# Output of a DFT surrogate for real and hypothetical materials (not simulated directly)

Crystal & Symmetry & System & Functional & Remark & Result \\
\hline
amorphous P-Al-O (cation ratio P:Al = 74:26) & - & - & ML-r2SCAN+rVV10 & a learned potential made the glass & energy of formation -2.5 eV atom⁻¹ \\
CoScZrO$_5$ & #2 & - & ML-r2SCAN+U & - & hole mass 5 m_0 \\
V$_9$Fe$_3$SiB$_{21}$C & #129 & neutral Si monovacancy (v$_{Si}$), under silicon-rich conditions & ML-r2SCAN & - & formation enthalpy 0.5 eV \\
a-SiO$_2$/a-HfO$_2$ (oxide layer: 75% Ba + 25% Yb) & - & - & ML-r2SCAN & a learned potential made the glass; this method failed a lab check; the HfO2 is largely crystalline & threshold voltage shift ΔV$_{th}$ -1.16 V \\
P63/mmc Li3As(0001) on Fm-3m CeO2(110) & - & - & ML-r2SCAN+rVV10 with HSE06 band edges & - & band offset VBM(Li$_3$As) − VBM(CeO$_2$) 2.6 eV \\
Ag4AuZn8 & Pmm2 & - & ML-r2SCAN & - & shear modulus of elasticity 33 GPa \\
AlSi2 & R-3m & - & ML-r2SCAN & - & shear modulus of elasticity 40 GPa \\
amorphous La-Ta-Si-Hf-O (cation ratio La:Ta:Si:Hf = 35:35:24:6) & - & - & ML-r2SCAN with HSE06's shift & a learned potential made the glass; this method failed a lab check & estimated Tauc optical gap 5.2 eV \\